Estimates, from a fitted model

Table. ML-estimated cell parameter a [Å].
Eu0.98Yb0.02Zn2Sb2 (P-3m1, trigonal) is 4.508
Ca3.77Nd0.23Bi3 (I-43d, cubic) is 10.54
Li3As0.06Sb0.94 (P63/mmc, hexagonal) is 4.898
Ca6 F2 Sr9 (I41, tetragonal) is 9.53
Cu2 Ge2 Mg1 (I4/mmm, tetragonal) is 4.035
YRhSeO (P4/nmm) is 3.746
MgB1.93C0.07 (P6/mmm) is 3.107
BaRu1.7Ir0.3As2 (I4/mmm) is 4.169
Ge1 Na6 O5 (I4mm, tetragonal) is 7.75
NaTaN2 (R-3m) is 3.065
Ga1 Rb1 Se2 (R-3m, rhombohedral) is 9.28
Cd1 Ga2 H8 (P42nm, tetragonal) is 7.75
Mn0.38Pb0.43Bi2.0805Ga0.1095Te4 (R-3m) is 4.394
Cs0.6K0.4Br (Pm-3m, cubic) is 5.230
Al0.98Mg0.02 (Fm-3m) is 5.509
Hf6 Ho7 Zr23 (P-3m1, trigonal) is 4.301
MgFCl0.2Br0.8 (P4/nmm, tetragonal) is 4.107
Bi1 Cr3 N1 (I4/mcm, tetragonal) is 4.975
TbCu4Si0.02Pb0.98 (F-43m, cubic) is 7.20
Ge4 S1 Te3 (R3m, rhombohedral) is 4.321
Fe2 Ga1 Zr1 (Fm-3m, cubic) is 6.091
Cr1 Fe1 La3 Se7 (P63, hexagonal) is 10.88
Y0.99La0.01B5.9 (Pm-3m, cubic) is 4.130
Ba2 Ge2 O1 Se6 Zn1 (P-421m, tetragonal) is 9.94
Cs3Sb2Br6.04I2.96 (P-3m1, trigonal) is 7.62
Ta3Te4 (P63/m) is 10.95
Co3 Mg2 P1 (R-3m, rhombohedral) is 5.128
Sm2F1.9Cl0.03Cd (P4/mbm) is 5.944
Lu2ZnGe2 (P4/mbm) is 7.20
ReOS (F-43m) is 6.97
Au3 Ge7 Sm1 (R-3c, rhombohedral) is 8.30
CaFe2Sb1.975P0.025 (I4/mmm, tetragonal) is 4.182